Predictions of a model fitted to DFT for materials that may not exist

junction between GaAsP (P content 18.75%) and CdMgS (Cd content 18.75%) (substrate: Zn0.125Cd0.875Se(001)) | ML-HSE06 + SOC (remark: this method failed a lab check) | hole barrier from the first layer into the second: 2.05 eV
junction between InAsP (P content 31.25%) and InAsP (P content 87.5%) (substrate: InP(110)) | ML-HSE06 + SOC (remark: this method failed a lab check) | hole barrier from the first layer into the second: 0.38 eV
junction between Al0.6875Ga0.3125As0.875Sb0.125 and In0.125Al0.3125Ga0.5625As (substrate: GaAs(001)) | ML-HSE06 + SOC (remark: this method failed a lab check) | hole barrier from the first layer into the second: 0.00 eV
junction between AlGaAs (Al content 12.5%) and InAlP (In content 37.5%) (substrate: GaAs(110)) | ML-HSE06 + SOC (remark: this method failed a lab check) | hole barrier from the first layer into the second: 0.74 eV